Estimates, from a fitted model

Columns: ML-estimated longitudinal sound speed [km s⁻¹]; ML-estimated highest zone-centre phonon frequency [cm⁻¹]
Y0.01Sc0.99H11Br2O6, 3.92 3236
NaEu(FeAs)4, 4.00 303
CaAgMo, 4.34 254
BeO3Ti, 9.6 908
SbH5, 2.60 2329
HfCo6Ge3O14, 6.3 811
Ga4C, 5.1 626
AlBi2K2Li, 2.95 392